A fitted model's guesses for known or invented materials:

| formula | space group | system | method | dissolution energy from the elemental solute [eV] |
|---|---|---|---|---|
| Ti | Im-3m | dilute Fe solute | ML-r2SCAN meta-GGA | 0.2 |
| Pt | Fm-3m | dilute Au solute | ML-r2SCAN meta-GGA | 0.2 |
| Bi-II | - | Y at infinite dilution | ML-r2SCAN+rVV10 | -1.3 |
| Al | No. 225 | Y at infinite dilution | ML-r2SCAN meta-GGA | -0.7 |